# A fitted model's guesses (not simulated directly)

According to ML-r2SCAN+rVV10, the Rh(001)–PbF2(111) interface (remark: this method failed a lab check) has an interfacial work of separation of 0.97 J m⁻². At the ML-DFT-r2SCAN level, the (1 1 1) surface of Cr4MoV3 [Pmmm, No. 47] shows a surface formation energy of 2.74 J m⁻².